Neural-network predictions (not calculations).

[ML-r2SCAN+rVV10] P6/mmm YSi2(10-10) on Fm-3m Cs2ZrCl6(100) (remark: this method failed a lab check): work of separation = 0.20 J/m²
[ML-r2SCAN+rVV10] monoclinic Mg₃P₂O₈(011)/C11b TaNi₂(112), coincidence cell 3 (remark: this method failed a lab check): work of separation = 1.29 J/m²
[ML-r2SCAN+rVV10] cubic Fe(100)/tetragonal AlInAs₂(100) [zincblende (110)] (remark: this method failed a lab check): work of separation = 2.06 J/m²
[ML-r2SCAN+rVV10] Fm-3m Na2O(111) on R3m MoS2(0001) (remark: this method failed a lab check): work of separation = 0.37 J/m²